Rough figures, taken from calculations and perturbed at random.

This section concerns the tin dopant replacing silicon at site 2 of atomic plane 3 (coordinated by 4 Si) at the interface between silicon and amorphous Ti<sub>0.33</sub>Si<sub>0.67</sub>, sample 4, whose energy of segregation from the bulk in approximate HSE06 + spin-orbit coupling is about 0.09 eV.
The predicted energy of segregation from the bulk for a-Ti<sub>0.62</sub>(Si,Ge)0.38/Si<sub>0.5</sub>Ge<sub>0.5</sub> contact sample 4 with interstitial S in the film (site 1, neighbors: 4 Ti, 2 Ge, 1 Si), using approximate r2SCAN (Ansatz, on VASP's structure), is -2.60 eV.
Q: What is the approximate HSE06 + spin-orbit coupling energy of segregation from the bulk for the selenium dopant replacing silicon at site 1 of atomic plane 2 (coordinated by 4 Si) at the interface between silicon and amorphous Ti<sub>0.50</sub>Si<sub>0.50</sub>, sample 19? A: about -2.5 eV.
Within approximate HSE06 (VASP, unrelaxed, k points: 2), the energy of segregation from the bulk for the gallium dopant replacing silicon at site 2 of atomic plane 2 (coordinated by 4 Si) at the interface between silicon and amorphous Ti<sub>0.33</sub>Si<sub>0.67</sub>, sample 4 comes to -0.56 eV.
Next is As replacing Ge in layer 1 at an amorphous Ti<sub>0.33</sub>(Si,Ge)0.67 contact to Si<sub>0.5</sub>Ge<sub>0.5</sub> (sample 2, site 4, nearest neighbours: 2 Ti, 2 Ge, 1 Si), where approximate HSE06 + spin-orbit coupling puts the energy of segregation from the bulk at -1.05 eV.
We report the approximate HSE06 (VASP, unrelaxed, k points: 2, spin orbit: False) energy of segregation from the bulk for Sb for Si in plane 1 (site 2, with 2 Ti and 2 Si as neighbours) at a contact of amorphous Ti0.50Si0.50 on Si, sample 10 as -1.82 eV.
The approximate r2SCAN (Ansatz, unrelaxed) prediction for the energy of segregation from the bulk of B substituting for Si in the amorphous Ti<sub>0.50</sub>(Si,Ge)0.50 contact film on Si<sub>0.5</sub>Ge<sub>0.5</sub> (site 4 with 3 Ti, 1 Ge and 2 Si neighbors, wide sample 9) is about -0.3 eV.
